Every entry in this file is a machine-learned estimate of what the listed functional would return, not a calculated or measured result. Some random noise has been added.

Note on the interface between Ce(111) and C54-structured TiSi2(111) containing 0.86 ML of chlorine (remark: this method has passed no lab check, and failed one on pairs that react): relaxed work of separation with surrogate r2SCAN+rVV10 is about 1.3 J m⁻².
For an extra lithium atom between lattice sites at the buried interface of Pt-covered Si(001) (remark: an idealized interface), the bulk-to-interface transfer energy (dopant energy at the best interface site minus that in the semiconductor) expected from surrogate r²SCAN is -1.2 eV.
In this work, the trapping energy (energy released when the neutral cluster binds one more neutral interstitial) for the nitrogen interstitial trapped by a complex of one vacancy and three S on adjoining lattice sites in Ge at the surrogate HSE06 level is 1.54 eV.
Using surrogate r²SCAN, we find that the relaxed work of adhesion for AlF3(10-10) coated with Rh(001), with carbon at 4.2 atoms per nm² at the boundary (remark: not checked against measurements) is 0.0 J m⁻².
Result for a complex of a vacant silicon site and silicon-site strontium in zinc-blende CSi, surrogate HSE06 level, pairing energy (energy released on pairing) for neutral defects: 3.75 eV.
The segregation energy (best interface site versus semiconductor bulk, negative values favour pile-up) for an interstitial scandium atom at the buried interface of a-SnO2-covered Si(001) (remark: an idealized interface; a learned potential made the glass), according to surrogate r²SCAN, is -5.04 eV.
[surrogate r²SCAN] The interface segregation energy for the Mg_Ge substitutional defect where V3Ir (relaxed from COD 1523683) meets Ge(001) (remark: an idealized interface) is -2.1 eV.
What does surrogate HSE06 give for the E_b for neutral pair from neutral constituents (positive if bound) of the complex formed by an interstitial Ni atom and substitutional vanadium on the Al site in rhombohedral AlLaO3 (R-3c, rhombohedral)? 0.8 eV.
In the case of a complex of one vacancy and four P on adjoining lattice sites in Ge with the Ag_i defect attached (remark: all defects neutral), the stepwise interstitial binding energy from surrogate HSE06 is 3.6 eV.
Within the surrogate r²SCAN approximation, the interface segregation energy for one cobalt atom in an interstitial position in the interfacial region of a-Sc0.9Al0.1O1.5/Si(001) (remark: an idealized interface; a learned potential made the glass) takes the value -0.3 eV.
System: the Pt2Si (ThH2 type)/Si(111) interface with tellurium at a site normally held by Si (remark: an idealized interface); functional: surrogate r²SCAN; solute segregation energy (energy with the dopant at its preferred interface site less that with it in the semiconductor): -1.6 eV.
